According to ML-r2SCAN+rVV10 with HSE06 band edges, the orthorhombic Fe3C(010)/tetragonal GeO2(110) contact, fit 3 (remark: this method failed a lab check) has an E_c − E_F at the interface of 0.4 eV.

At the ML-r2SCAN+rVV10 with HSE06 band edges level, the rock-salt ThSe(100)/TiO2(112) [I41/amd] contact (remark: this method failed a lab check) shows an E_c − E_F at the interface of 0.1 eV.

According to ML-r2SCAN+rVV10 with HSE06 band edges, the tetragonal WB(001)/hexagonal MoSe2(0001) contact (remark: this method failed a lab check) has an E_c − E_F at the interface of 0.4 eV.

At the ML-r2SCAN+rVV10 with HSE06 band edges level, the hexagonal Nb2GaC(0001)/orthorhombic ScAlN2(010) [wurtzite (10-10)] contact (remark: this method failed a lab check) shows an E_c − E_F at the interface of 1.6 eV.

According to ML-r2SCAN+rVV10 with HSE06 band edges, P63/mmc MnSb(10-10) on Fm-3m MgS(100), fit 2 (remark: this method failed a lab check) has an E_c − E_F at the interface of 2.4 eV.

At the ML-r2SCAN+rVV10 with HSE06 band edges level, the fcc Pd(100)/Co2ZrTiO6(110) [I4mm] [perovskite (100)] contact (remark: this method failed a lab check) shows an E_c − E_F at the interface of 1.7 eV.

According to ML-r2SCAN+rVV10 with HSE06 band edges, Pm-3n Nb3Pt(100) on P63mc AlN(10-10), fit 2 (remark: this method failed a lab check) has an E_c − E_F at the interface of 2.6 eV.

According to ML-r2SCAN+rVV10 with HSE06 band edges, the 413 MAX phase AlTi4N3(0001)/orthorhombic InSbS3(001) contact (remark: this method failed a lab check) has an E_c − E_F at the interface of 0.5 eV.

According to ML-r2SCAN+rVV10 with HSE06 band edges, the hexagonal TiB2(10-12)/cubic AlAs(111)A contact (remark: this method failed a lab check) has an E_c − E_F at the interface of 0.8 eV.

According to ML-r2SCAN+rVV10 with HSE06 band edges, the tetragonal Zr2Si(101)/InSe(0001) [P-6m2] contact (remark: this method failed a lab check) has an E_c − E_F at the interface of 0.6 eV.

At the ML-r2SCAN+rVV10 with HSE06 band edges level, the fcc Al(111)/orthorhombic BeSiN2(120) contact (remark: this method failed a lab check) shows an E_c − E_F at the interface of 3.0 eV.

At the ML-r2SCAN+rVV10 with HSE06 band edges level, P63/mmc C(0001) on P4mm BaTiO3(100) (remark: this method failed a lab check) shows an E_c − E_F at the interface of 0.9 eV.

According to ML-r2SCAN+rVV10 with HSE06 band edges, P6/mmm LaGa2(10-12) on Pbam Bi2Al4O9(100) (remark: this method failed a lab check) has an E_c − E_F at the interface of 0.5 eV.

At the ML-r2SCAN+rVV10 with HSE06 band edges level, the rhombohedral Bi4Se3(0001)/orthorhombic NaAlF4(010) contact (remark: this method failed a lab check) shows an E_c − E_F at the interface of 3.9 eV.

At the ML-r2SCAN+rVV10 with HSE06 band edges level, P6/mmm BaAg5(10-10) on P42/mnm MgF2(100) (remark: this method failed a lab check) shows an E_c − E_F at the interface of 1.9 eV.

At the ML-r2SCAN+rVV10 with HSE06 band edges level, the hexagonal C(0001)/cubic InP(110) contact, fit 2 (remark: this method failed a lab check) shows an E_c − E_F at the interface of 0.4 eV.